RbF(100) [Fm-3m]/Sr3Ti2O7(001) [I4/mmm] stack, coincidence cell 2 | ML-r2SCAN+rVV10 with HSE06 band edges | valence band offset of RbF with respect to Sr3Ti2O7: -3.71 eV
Fm-3m Ar(111) on R-3m Sb2Te3(0001) | ML-r2SCAN+rVV10 with HSE06 band edges | valence band offset of Ar with respect to Sb2Te3: -6.19 eV
LaCuOS(001) [P4/nmm]/BeO(11-20) [P63mc] stack | ML-r2SCAN+rVV10 with HSE06 band edges | valence band offset of LaCuOS with respect to BeO: 3.85 eV
CaS(100) [Fm-3m]/ScAlN2(010) [Pmc21] [wurtzite (10-10)] stack | ML-r2SCAN+rVV10 with HSE06 band edges | valence band offset of CaS with respect to ScAlN2: -0.50 eV
RbCl(100) [Fm-3m]/Bi2Te3(0001) [R-3m] stack | ML-r2SCAN+rVV10 with HSE06 band edges | valence band offset of RbCl with respect to Bi2Te3: -1.88 eV
P-3m1 MgBr2(0001) on P-3m1 SrMg2Bi2(0001) | ML-r2SCAN+rVV10 with HSE06 band edges | valence band offset of MgBr2 with respect to SrMg2Bi2: -4.80 eV
LiRhO2(0001) [R-3m]/AlP(110) [F-43m] stack | ML-r2SCAN+rVV10 with HSE06 band edges | valence band offset of LiRhO2 with respect to AlP: 0.82 eV
Ca2Sn(100) [Pnma]/ScAlN2(010) [Pmc21] [wurtzite (10-10)] stack | ML-r2SCAN+rVV10 with HSE06 band edges | valence band offset of Ca2Sn with respect to ScAlN2: 2.65 eV
Pm-3m LaAlO3(110) on P212121 KAs(001) | ML-r2SCAN+rVV10 with HSE06 band edges | valence band offset of LaAlO3 with respect to KAs: -4.01 eV
NbO2(100) [I41/a]/SrBiO3(011) [P21/c] stack | ML-r2SCAN+rVV10 with HSE06 band edges | valence band offset of NbO2 with respect to SrBiO3: 0.08 eV
Pnma GeSe(100) on R-3m RbYTe2(11-20) | ML-r2SCAN+rVV10 with HSE06 band edges | valence band offset of GeSe with respect to RbYTe2: 0.13 eV
CdF2(111) [Fm-3m]/GeO2(10-10) [P3121] stack | ML-r2SCAN+rVV10 with HSE06 band edges | valence band offset of CdF2 with respect to GeO2: -0.76 eV
La2O3(110) [Ia-3]/TeO3(0001) [R-3c] stack | ML-r2SCAN+rVV10 with HSE06 band edges | valence band offset of La2O3 with respect to TeO3: 1.55 eV
In4Te3(100) [Pnnm]/Bi2Te3(0001) [R-3m] stack | ML-r2SCAN+rVV10 with HSE06 band edges | valence band offset of In4Te3 with respect to Bi2Te3: 0.80 eV
Ia-3 Y2O3(110) on Fm-3m ZrO2(110), fit 2 | ML-r2SCAN+rVV10 with HSE06 band edges | valence band offset of Y2O3 with respect to ZrO2: -0.62 eV
Bi2O2S(021) [Pnnm]/CaSnF6(11-20) [R-3] stack | ML-r2SCAN+rVV10 with HSE06 band edges | valence band offset of Bi2O2S with respect to CaSnF6: 5.49 eV
LaCuOS(001) [P4/nmm]/Sc2Se3(001) [Fddd] stack, coincidence cell 2 | ML-r2SCAN+rVV10 with HSE06 band edges | valence band offset of LaCuOS with respect to Sc2Se3: 0.15 eV
Ia-3 Sc2O3(110) on Fm-3m CaTe(100) | ML-r2SCAN+rVV10 with HSE06 band edges | valence band offset of Sc2O3 with respect to CaTe: -3.09 eV
TiS2(0001) [P-3m1]/Ag4SiO4(101) [P42/n] stack | ML-r2SCAN+rVV10 with HSE06 band edges | valence band offset of TiS2 with respect to Ag4SiO4: 0.36 eV
MgS(100) [Fm-3m]/GaN(100) [F-43m] stack | ML-r2SCAN+rVV10 with HSE06 band edges | valence band offset of MgS with respect to GaN: -0.20 eV
HfO2(10-1) [P21/c]/SrMg2As2(10-11) [P-3m1] stack | ML-r2SCAN+rVV10 with HSE06 band edges | valence band offset of HfO2 with respect to SrMg2As2: -3.38 eV
LiC(112) [Immm]/Ba4Sb2O(001) [I4/mmm] stack | ML-r2SCAN+rVV10 with HSE06 band edges | valence band offset of LiC with respect to Ba4Sb2O: -3.35 eV
BaCu2O2(001) [I41/amd]/Ga2O3(100) [C2/m] stack | ML-r2SCAN+rVV10 with HSE06 band edges | valence band offset of BaCu2O2 with respect to Ga2O3: 2.44 eV
P-43m Cu3TaS4(110) on Pm-3m SrTiO3(100) | ML-r2SCAN+rVV10 with HSE06 band edges | valence band offset of Cu3TaS4 with respect to SrTiO3: 1.56 eV